{"formula": "C₁₆H₂₈CuMo₄O₁₄", "sg": "P1̄, No. 2", "xc": "ML-hybrid DFT (HSE06)", "predicted band gap Eg [eV]": 3.11}
{"formula": "interface between Ru (0001) and tungsten carbide-structured MoC (101̄1)", "xc": "ML-r²SCAN+rVV10", "remark": "this method failed a lab check", "work of separation (WoS) [J/m2]": 4.57}
{"formula": "UO3", "sg": "P21/c", "xc": "ML-DFT (r2SCAN)", "remark": "without LO-TO splitting", "ω_max(Γ) [cm-1]": 836}
{"formula": "LiSrTeF", "sg": "P4/nmm, No. 129", "case": "Te vacancy defect (VTe)", "xc": "ML-DD-RSH-CAM", "remark": "further charges may be stable", "trap level Et − Ev (0/−1) [eV]": 3.78}
{"formula": "Sc₂Y₄C₃S₃", "sg": "C2/c, No. 15", "case": "neutral S vacancy defect (VS), sulfur-rich environment", "xc": "ML-DFT (r2SCAN)", "energy of formation [eV]": 4.61}
{"formula": "YF₃ (101)/InP (110) stack, lattice match 4", "xc": "ML-r²SCAN+rVV10", "remark": "this method failed a lab check", "work of interfacial separation [J/m2]": 0.52}
{"formula": "amorphous 61.1WO₃-35.2ZnO-3.6Ga₂O₃ (mol%)", "xc": "ML-r²SCAN+rVV10", "remark": "a learned potential made the glass", "mass density (ρ) [g cm⁻³]": 5.70}
{"formula": "MnSrBaO₄", "sg": "C2/m, No. 12", "xc": "ML-r²SCAN+U", "modulus of rigidity [GPa]": 55}
{"formula": "bilayer MnSb2S4", "xc": "ML-r²SCAN+rVV10", "remark": "this method failed a lab check", "interlayer separation energy [J/m2]": 0.329}
{"formula": "amorphous 61.6SiO₂-30.3SnO₂-8.1Al₂O₃ (mol%)", "xc": "ML-r²SCAN+rVV10", "remark": "a learned potential made the glass", "energy of formation ΔEf [eV atom⁻¹]": -2.59}
{"formula": "MgSe", "sg": "F-43m", "case": "(110) surface", "xc": "ML-r²SCAN+rVV10", "ionization potential (IP) [eV]": 6.48}
{"formula": "interface between CuPd (110) and Si₃N₄ (101̄0) (β-silicon nitride type)", "xc": "ML-r²SCAN+rVV10 with HSE06 band edges", "n-type SBH [eV]": 3.90}
{"formula": "CuYGeSi(001) surface", "sg": "P4/nmm, No. 129", "xc": "ML-DFT (r2SCAN)", "work function Φ [eV]": 4.75}
{"formula": "NbTaCu₆Se₈", "sg": "P4̄m2, No. 115", "case": "at T = 300 K", "xc": "ML-DFT (r2SCAN)", "κ_lat without phonon-isotope scattering [W m-1 K-1]": 4.6}
{"formula": "TiFeF₇", "sg": "P1, No. 1", "xc": "ML-r²SCAN+U+rVV10", "predicted band gap Eg [eV]": 3.75}
{"formula": "junction between InₓGa₁₋ₓSb (x = 0.3125) and AlₓGa₁₋ₓSb (x = 0.625), (001) orientation, at the in-plane lattice constant of InP", "xc": "ML-HSE06 + spin-orbit coupling", "remark": "this method failed a lab check", "valence-band edge of In₀.₃₁₂₅Ga₀.₆₈₇₅Sb above that of Al₀.₆₂₅Ga₀.₃₇₅Sb [eV]": 0.39}
{"formula": "CaZn2O3", "sg": "P-1", "xc": "ML-DFT (r2SCAN)", "predicted band gap Eg [eV]": 2.16}
{"formula": "CdZnS₂", "sg": "Pna2₁, No. 33", "xc": "ML-r²SCAN+rVV10", "K0 [GPa]": 72}
{"formula": "Sb₂TeSe₂ (0001) covered by Nd₂O₃ (0001), lattice match 2", "xc": "ML-r²SCAN+rVV10 with HSE06 band edges", "remark": "4f levels left out", "valence-band edge of Nd₂O₃ above that of Sb₂TeSe₂ [eV]": -1.60}
{"formula": "LiGeF₃", "sg": "P2₁/m, No. 11", "xc": "ML-r²SCAN+rVV10", "hole effective mass [m0]": 2.66}
{"formula": "In0.875Ga0.125As0.25P0.75/In0.5Al0.1875Ga0.3125As0.5625P0.4375 on In0.625Al0.375As(001)", "xc": "ML-HSE06 + spin-orbit coupling", "remark": "this method failed a lab check", "valence-band edge of In₀.₈₇₅Ga₀.₁₂₅As₀.₂₅P₀.₇₅ above that of In₀.₅Al₀.₁₈₇₅Ga₀.₃₁₂₅As₀.₅₆₂₅P₀.₄₃₇₅ [eV]": -0.10}
{"formula": "Ba4Zr3S10", "sg": "I4/mmm", "case": "(100) surface, from the bulk band edges", "xc": "ML-r²SCAN+rVV10", "ionization potential (IP) [eV]": 4.92}
{"formula": "amorphous Al44Si37La19 oxide", "xc": "ML-DFT (r2SCAN)", "remark": "a learned potential made the glass", "per-atom formation energy [eV atom⁻¹]": -3.18}
{"formula": "Co₂FeAl (110) deposited on SrSe (100), lattice match 2", "xc": "ML-r²SCAN+rVV10 with HSE06 band edges", "remark": "this method failed a lab check", "n-type SBH [eV]": 0.75}
{"formula": "amorphous Mg83Zr17 oxide", "xc": "ML-r²SCAN+rVV10", "remark": "a learned potential made the glass", "E [GPa]": 129}
{"formula": "WLa₂SrO₇", "sg": "Pbcn, No. 60", "xc": "ML-DFT (r2SCAN)", "hole effective mass [m0]": 4.7}
{"formula": "SnFe₂MgO₆", "sg": "R3, No. 146", "xc": "ML-r²SCAN+U and HSE06", "total (electronic + ionic) dielectric constant": 15.2}
{"formula": "ZnCd₇Mg₈O₁₆", "sg": "P2₁/c, No. 14", "xc": "ML-DFT (r2SCAN)", "hole effective mass [m0]": 1.40}
{"formula": "Sb (0001) deposited on SrO (100)", "xc": "ML-r²SCAN+rVV10 with HSE06 band edges", "remark": "this method failed a lab check", "n-type SBH [eV]": 3.54}
{"formula": "amorphous As39Ge40Te21", "xc": "ML-r²SCAN+rVV10", "remark": "a learned potential made the glass", "energy of formation ΔEf [eV atom⁻¹]": 0.10}
{"formula": "junction between Ge and In₀.₂₅Al₀.₅₆₂₅Ga₀.₁₈₇₅As₀.₄₃₇₅Sb₀.₅₆₂₅, (001) orientation, at the in-plane lattice constant of GaAs", "xc": "ML-HSE06 + spin-orbit coupling", "remark": "this method failed a lab check", "conduction-band edge of In₀.₂₅Al₀.₅₆₂₅Ga₀.₁₈₇₅As₀.₄₃₇₅Sb₀.₅₆₂₅ above that of Ge [eV]": 0.09}
{"formula": "amorphous Si₄₃Ga₂₀S₃₇", "xc": "an ML model of a learned potential", "mass density (ρ) [g cm⁻³]": 3.06}